Surrogate-model predictions

Fe (110) (Im-3m)/Ir3Si (001) (I4/mcm) interface; estimated r2SCAN+rVV10; interface separation energy 5.2 J m⁻²
Zr3O (11-23) (R-3c)/BaPd (010) (Cmcm) interface; estimated r2SCAN+rVV10; interface separation energy 1.84 J m⁻²
Fm-3m ThP(100) on R32 Ni3S2(01-12); estimated r2SCAN+rVV10; interface separation energy 2.78 J m⁻²
Al(001) on Li3PO4(110) (lithiophosphate structure); estimated r2SCAN+rVV10 (remark: this method failed a lab check: a work of adhesion's change between two substrates); work of interfacial separation per unit area 0.36 J m⁻²
Y3Ge5 (010) (Fdd2)/LiI (111) (Fm-3m) interface; estimated r2SCAN+rVV10 (remark: this method failed a lab check: work of separation); interface separation energy 0.56 J m⁻²
Zr3Te (100) (I-4)/W (110) (Im-3m) interface; estimated r2SCAN+rVV10; interface separation energy 3.47 J m⁻²
Pm-3m YbHg(100) on Fm-3m Au(100); estimated r2SCAN+rVV10; interface separation energy 2.98 J m⁻²
Te2O5 (001) (P21)/KO (111) (Cmce) interface; estimated r2SCAN+rVV10; interface separation energy 0.56 J m⁻²
Pn-3m Ag2O(100) on Fm-3m BaS(100); estimated r2SCAN+rVV10; interface separation energy 1.76 J m⁻²
B (01-12) (R-3m)/SrIn2P2 (0001) (P63/mmc) interface; estimated r2SCAN+rVV10; interface separation energy 2.33 J m⁻²
P-62m TaN(10-10) on I4/mcm Zr2Si(101); estimated r2SCAN+rVV10; interface separation energy 3.96 J m⁻²
Re (0001)/PbO (001) interface; estimated r2SCAN+rVV10 (remark: this method failed a lab check: a work of adhesion's change between two substrates); work of interfacial separation per unit area 0.86 J m⁻²
Zr (0001)/OsB2 (210) interface; estimated r2SCAN+rVV10 (remark: this method has passed no lab check, and failed one on pairs that react); work of interfacial separation per unit area 4.73 J m⁻²
Pt2Si (101) (I4/mmm)/Hf3Si2 (100) (P4/mbm) interface; estimated r2SCAN+rVV10; interface separation energy 3.77 J m⁻²
Cu3Au (111) (Pm-3m)/YNi2 (111) (Fd-3m) interface; estimated r2SCAN+rVV10; interface separation energy 3.63 J m⁻²
I-42d MgGeAs2(100) on C2/c YNbO4(010); estimated r2SCAN+rVV10; interface separation energy 0.58 J m⁻²